CsSiTe (P1)
functional: ML-r²SCAN
average sound speed v_avg: 1.41 km s⁻¹

Co3MnW4 (P4/mmm)
functional: ML-r²SCAN
average sound speed v_avg: 3.25 km s⁻¹

Ga4ScY5 (Pmmm)
functional: ML-r²SCAN
average sound speed v_avg: 2.84 km s⁻¹

Ge4InSc4 (C2/c)
functional: ML-r²SCAN
average sound speed v_avg: 3.42 km s⁻¹

CrO12Ta5 (P-1)
functional: ML-r²SCAN+U
average sound speed v_avg: 3.49 km s⁻¹

Mg4N4Si (P-1)
functional: ML-r²SCAN
average sound speed v_avg: 6.02 km s⁻¹

Zn2Mg5Si8O22F2 (C2/m)
functional: ML-r²SCAN
average sound speed v_avg: 4.53 km s⁻¹

AlScZn2 (P4/mmm)
functional: ML-r²SCAN
average sound speed v_avg: 3.60 km s⁻¹

Ge3In2Mg3O12 (Ia-3d)
functional: ML-r²SCAN
average sound speed v_avg: 3.42 km s⁻¹

Sm5Au2Al (I4/mcm)
functional: ML-r²SCAN
average sound speed v_avg: 1.57 km s⁻¹

AsFe4La2P3 (P-4m2)
functional: ML-r²SCAN
average sound speed v_avg: 3.34 km s⁻¹

Ba2Zn9Zr (P-62c)
functional: ML-r²SCAN
average sound speed v_avg: 1.92 km s⁻¹